Machine-learning estimates, not calculations

ML-predicted HSE06 run on YF3 (space group Pnma), Re_int in charge state 0, orthorhombic finished: activation energy for migration = 1.28 eV